A fitted model's guesses for possibly hypothetical materials.

crystal & space group & theory & index of refraction along c at a wavelength of 589 nm \\
\hline
Sr4GaNbO8 & C2/m & ML-r²SCAN shifted to the HSE06 gap & 2.0 \\
ScAgTeS & R-3m & ML-r²SCAN+rVV10 shifted to the HSE06 gap & 3.8 \\
KNaSi2O5 & P-1 & ML-r²SCAN shifted to the HSE06 gap & 1.5 \\
Ca3Mg9SiGe2N12 & P-4m2 & ML-r²SCAN shifted to the HSE06 gap & 2.2 \\
BaSrTe2 & P63/mmc & ML-r²SCAN+rVV10 shifted to the HSE06 gap & 2.5 \\
potassium gold oxide (K3AuO2) & P-3m1 & ML-r²SCAN shifted to the HSE06 gap & 1.9 \\
Li2GeSiO4 & Pmn21 & ML-r²SCAN+U shifted to the HSE06 gap & 1.8 \\
cesium thallium selenide (CsTlSe2) & I4/mcm & ML-r²SCAN+rVV10 shifted to the HSE06 gap & 3.1 \\
Na2SiP2 & Ibam & ML-r²SCAN shifted to the HSE06 gap & 3.0 \\
S7H3NO4Mn & Pna21 & ML-r²SCAN+rVV10 shifted to the HSE06 gap & 1.9 \\
MgSc4PO8 & R3m & ML-r²SCAN+U shifted to the HSE06 gap & 2.1 \\
BeO & P42/mnm & ML-r²SCAN shifted to the HSE06 gap with spin–orbit coupling & 1.7 \\
beryllium cadmium mercury telluride (BeCd3Hg4Te8) & P63/mcm & ML-r²SCAN+rVV10 shifted to the HSE06 gap & 3.7 \\
Ba2Tc2Br3Cl9 & P1 & ML-r²SCAN+U+rVV10 shifted to the HSE06 gap & 2.1 \\
magnesium zinc telluride (MgZnTe2) & R3m & ML-r²SCAN shifted to the HSE06 gap with spin–orbit coupling & 2.8 \\
Hf9Zr3Zn3PbO16F24 & P-1 & ML-r²SCAN shifted to the HSE06 gap & 1.9 \\
HgGa2S4 & I-4 & ML-r²SCAN shifted to the HSE06 gap & 2.6 \\
CaY2MnSe5 & Cmcm & ML-r²SCAN+rVV10 shifted to the HSE06 gap & 2.8 \\
BaLuGe4N7 & R3m & ML-r²SCAN shifted to the HSE06 gap & 2.3 \\
Se6H8ClNO & P21/c & ML-r²SCAN+rVV10 shifted to the HSE06 gap & 2.4 \\
BH7BrCuN2O6 & Pnma & ML-r²SCAN+rVV10 shifted to the HSE06 gap & 1.7 \\
SbTeH20C16 & P-1 & ML-r²SCAN+rVV10 shifted to the HSE06 gap & 2.0 \\
Cs3Na(SeO4)2 & P-3m1 & ML-r²SCAN shifted to the HSE06 gap & 1.6 \\
zinc beryllium telluride (ZnBeTe2) & P-4m2 & ML-r²SCAN+rVV10 shifted to the HSE06 gap & 2.9 \\